Machine-learning estimates, not calculations

| Crystal | Functional | Remark | Ideal work of separation [J/m^2] |
|---|---|---|---|
| Im-3m Li(110) on Pm-3m VTc(110) | estimated r2SCAN+rVV10 | - | 2.25 |
| orthorhombic SrNbO3 (100)/orthorhombic V2MoO8 (010) stack | estimated r2SCAN+rVV10 | this method failed a lab check: work of separation | 3.08 |
| Fm-3m Fe3Al(111) on Im-3m Cr(110) | estimated r2SCAN+rVV10 | - | 4.01 |
| Pm-3m FeCo(110) on P6/mmm YSi2(10-10) | estimated r2SCAN+rVV10 | - | 3.26 |
| P4/nmm BiOI(001) on Fd-3m MgIn2S4(100) | estimated r2SCAN+rVV10 | - | 0.17 |
| Pm-3m LiTl(110) on P42/mnm Bi2MgO6(110) | estimated r2SCAN+rVV10 | this method failed a lab check: work of separation | 3.64 |
| bcc W (100)/cubic V3Si (110) stack | estimated r2SCAN+rVV10 | - | 5.84 |
| orthorhombic PtGe (001)/orthorhombic CaCl2 (010) stack | estimated r2SCAN+rVV10 | this method failed a lab check: work of separation | 0.34 |
| hexagonal Ho (0001)/orthorhombic Ni2Ge (101) stack | estimated r2SCAN+rVV10 | - | 3.47 |
| V (110)/Ca-terminated orthorhombic perovskite-type CaSnO3 (010) interface | estimated r2SCAN+rVV10 | this method failed a lab check: a work of adhesion's change between two substrates | 1.82 |
| pyrite-type PdAs2 (111)/trigonal MgI2 (0001) stack | estimated r2SCAN+rVV10 | this method failed a lab check: work of separation | 0.34 |
| hcp Tl (10-11)/cubic HfO2 (111) stack | estimated r2SCAN+rVV10 | this method failed a lab check: work of separation | 0.52 |
| cubic LiZn (100)/cubic RbF (100) stack | estimated r2SCAN+rVV10 | this method failed a lab check: work of separation | 0.48 |
| rhombohedral CuRhO2 (10-14)/orthorhombic PtO2 (010) stack | estimated r2SCAN+rVV10 | - | 3.41 |
| trigonal TiTe2 (0001)/cubic BP (100) stack | estimated r2SCAN+rVV10 | this method failed a lab check: work of separation | 0.91 |
| orthorhombic NiSi (001)/cubic Mo3Ga (110) stack | estimated r2SCAN+rVV10 | - | 5.22 |
| δ-NbN (100)/cubic GaN (110) stack | estimated r2SCAN+rVV10 | this method failed a lab check: work of separation | 2.23 |
| rhombohedral Ti2O3 (01-12)/cubic AuZn (110) stack | estimated r2SCAN+rVV10 | - | 1.4 |
| orthorhombic Li2PdO2 (001)/orthorhombic LiC (101) stack | estimated r2SCAN+rVV10 | - | 0.9 |
| L21 Co2FeAl (111)/hexagonal Sm (0001) stack | estimated r2SCAN+rVV10 | - | 3.65 |
| Cu (001)/FeB-type HfSi (111) interface | estimated r2SCAN+rVV10 | this method has passed no lab check, and failed one on pairs that react | 3.01 |
| P63/mmc Ti3SiC2(0001) on P-3m1 Er2O2Se(0001) | estimated r2SCAN+rVV10 | this method failed a lab check: work of separation | 2.52 |
| MAX-phase Ti2GaN (10-10)/hexagonal MoSe2 (0001) stack | estimated r2SCAN+rVV10 | this method failed a lab check: work of separation | 0.55 |
| tetragonal CoPt (001)/hexagonal WC (10-11) stack | estimated r2SCAN+rVV10 | - | 4.7 |
| anti-ThCr2Si2-type Gd2BiO2 (001)/rhombohedral Sb (0001) stack | estimated r2SCAN+rVV10 | - | 1.63 |
| hexagonal Mg (10-10)/cubic MgAu (100) stack | estimated r2SCAN+rVV10 | - | 2.24 |
| tetragonal NbPd3 (112)/rhombohedral GaF3 (0001) stack | estimated r2SCAN+rVV10 | this method failed a lab check: work of separation | 1.97 |
| B27-TiB (001)/orthorhombic BaCeO3 (001) stack | estimated r2SCAN+rVV10 | this method failed a lab check: work of separation | 2.79 |
| rhombohedral RbLaO2 (10-14)/tetragonal SrMoO4 (001) stack | estimated r2SCAN+rVV10 | - | 0.69 |
| CoAl (110)/fluorite-type CoSi2 (111) interface | estimated r2SCAN+rVV10 | this method has passed no lab check, and failed one on pairs that react | 3.65 |
| fcc Au (110)/orthorhombic InS (100) stack | estimated r2SCAN+rVV10 | this method failed a lab check: work of separation | 0.73 |
| cubic ScPdSb (110)/tetragonal MgF2 (100) stack | estimated r2SCAN+rVV10 | - | 0.57 |